# Output of a DFT surrogate (not simulated directly)

[ML-RPBE] hexagonal GeTi3Zn2 (P6_3/mmc), (10-10) surface plane: O adsorption energy (RPBE) = -2.46 eV
[ML-DFT (r2SCAN)] tetragonal O5Sr3V (I-42d), (112) surface plane: E_vac − E_VBM = 1.83 eV
[ML-r2SCAN+rVV10 with HSE06 band edges] PtTe–1L MoSi2N4 interface (remark: this method failed a lab check): n-type Schottky barrier = 1.08 eV
[ML-r2SCAN with HSE06's shift] amorphous Ge27In28Se45 (remark: a learned potential made the glass; this method failed a lab check): estimated Tauc-plot optical bandgap = 0.55 eV
[ML-DFT (r2SCAN)] tetragonal InP2Pt7 (I4/mmm), (118) surface plane: work function φ = 5.13 eV
[ML-r2SCAN+rVV10] La6In2PdSe12S2 (P-1), at 300 K: lattice thermal conductivity κl in the absence of isotopic disorder = 0.77 W m-1 K-1
[ML-PBEsol + spin-orbit coupling] hexagonal ClMg3PuRb2 (P6_3/mcm): resistivity ρ at 300 K = 93 μΩ-cm
[ML-DFT (r2SCAN)] tetragonal Ni3RuZn4 (P4/mmm): resistivity ρ at 300 K = 9.3 μΩ-cm
[ML-DFT (r2SCAN)] film of C49-TiSi2 on F-terminated diamond(110): interface energy per unit area = -3.58 J/m²
[ML-DFT (r2SCAN)] a-Co0.49Mo0.33Ti0.09Cu0.09 (remark: a learned potential made the glass; the modulus is about 15% above a fully relaxed glass's): elastic modulus (E) = 152 GPa
[ML-r2SCAN+rVV10 with HSE06 band edges] monolayer PdS2 on Bi(01-12) (remark: this method failed a lab check): n-type Schottky barrier = 0.46 eV
[ML-HSE06 with spin-orbit coupling where it matters, averaged at 300 K, over all directions] triclinic O5ScYZr (P-1): avg. mh* at the HSE06 level = 2.51 m₀
[ML-HSE06 + spin-orbit coupling] AlN/In0.1875Al0.25Ga0.5625N heterostructure (substrate: GaN(0001)) (remark: this method failed a lab check): conduction band offset Ec(In0.1875Al0.25Ga0.5625N) − Ec(AlN) = -1.58 eV
[ML-DFT (r2SCAN)] tetragonal GeO4Sr2 (I4/mmm), Sr–Ge exchange defect, charge: 0: formation energy of a close antisite pair = 6.93 eV
[ML-r2SCAN+rVV10 with HSE06 band edges] Sb(0001) coating on LaPO4(010) (monazite type): n-type Schottky barrier = 3.91 eV
[ML-DFT (r2SCAN)] K2Pb(TeO3)2 (R-3m): hole mass = 3.16 m₀
[ML-DFT (r2SCAN)] triclinic CdMgO24S6Sn2 (P-1): total (electronic + ionic) dielectric constant = 6.54
[ML-DFT (r2SCAN)] film of IrSi3 on a-HfSiO4 (remark: a learned potential made the glass; this method failed a lab check): metal gate effective work function = 4.31 eV
[ML-r2SCAN, quasi-harmonic to first order] triclinic C24H24O2S6 (P-1): r2SCAN-calculated average linear thermal expansivity at T = 300 K = 23.6 ×10⁻⁶ K⁻¹
[ML-r2SCAN+rVV10] melt-quenched amorphous Zr0.67Te0.29Ge0.04O2 (remark: a learned potential made the glass): elastic modulus (E) = 92 GPa
[ML-r2SCAN+rVV10 with HSE06 band edges] Ta(110) coating on In2O3(01−12) (corundum structure): n-type Schottky barrier = -0.66 eV
[ML-r2SCAN+rVV10] KCaIBr2 (Cmcm): K0 = 19.1 GPa
[ML-HSE06 + spin-orbit coupling] In0.375Ga0.625As0.75P0.25/Al0.875Ga0.125As on AlAs0.6875P0.3125(001) (remark: this method failed a lab check): valence band offset Ev(In0.375Ga0.625As0.75P0.25) − Ev(Al0.875Ga0.125As) = 0.52 eV
[ML-r2SCAN+rVV10 with HSE06 band edges] rhombohedral RbErO2(10-14)/c-BN(110) heterojunction (remark: 4f levels left out): valence band offset Ev(RbErO2) − Ev(BN) = -0.45 eV